Estimated by a model fitted to DFT

AgAlO2(10-10) [P63/mmc]/PbS(110) [Fm-3m] | ML-predicted r²SCAN+rVV10 | separation work: 0.61 J m-2
interface between Pt3Sn(111) and rutile-structured ZnF2(110) | ML-predicted r²SCAN+rVV10 (remark: this method failed a lab check: a work of adhesion's change between two substrates) | ideal work of separation (W_sep): 0.77 J m-2
Fm-3m Na2Se(111) on R-3 ZnGeO3(0001) | ML-predicted r²SCAN+rVV10 | separation work: 1.48 J m-2
V2AlC(0001) [P63/mmc]/Pb(110) [Fm-3m] | ML-predicted r²SCAN+rVV10 | separation work: 2.64 J m-2
ScAuSn(110) [F-43m]/CdZnTe2(100) [P-4m2] [zincblende (110)] | ML-predicted r²SCAN+rVV10 | separation work: 1.53 J m-2
Pb(100) [Fm-3m]/BaHI(001) [P4/nmm] | ML-predicted r²SCAN+rVV10 (remark: this method failed a lab check: work of separation) | separation work: 0.25 J m-2
Bi2Ir2O7(111) [Fd-3m]/FeAl6(001) [Cmcm] | ML-predicted r²SCAN+rVV10 | separation work: 3.33 J m-2
Ti(10-10) [P63/mmc]/CaGa4O7(100) [C2/c] | ML-predicted r²SCAN+rVV10 (remark: this method failed a lab check: work of separation) | separation work: 4.05 J m-2
Nb3Si2(100) [P4/mbm]/MgAg(110) [Pm-3m] | ML-predicted r²SCAN+rVV10 | separation work: 2.31 J m-2
P4/nmm HfSiS(001) on I-42d AgGaSe2(101) | ML-predicted r²SCAN+rVV10 (remark: this method failed a lab check: work of separation) | separation work: 0.33 J m-2
Ti5Si4(100) [P41212]/As(0001) [R-3m] | ML-predicted r²SCAN+rVV10 | separation work: 1.96 J m-2
interface between Cu(001) and MgB-terminated aluminium diboride-structured MgB2(10−14) | ML-predicted r²SCAN+rVV10 (remark: this method has passed no lab check, and failed one on pairs that react) | ideal work of separation (W_sep): 2.78 J m-2
OsP2(101) [Pnnm]/IrP3(100) [Im-3] | ML-predicted r²SCAN+rVV10 | separation work: 2.49 J m-2
Cd(10-10) [P63/mmc]/HgCdO2(100) [C2/m] | ML-predicted r²SCAN+rVV10 (remark: this method failed a lab check: work of separation) | separation work: 0.88 J m-2
Ag4SiO4(110) [P42/n]/SrCN2(11-20) [R-3m] | ML-predicted r²SCAN+rVV10 | separation work: 1.16 J m-2
ErSb(100) [Fm-3m]/SnTe(100) [Fm-3m] | ML-predicted r²SCAN+rVV10 (remark: this method failed a lab check: work of separation) | separation work: 1.01 J m-2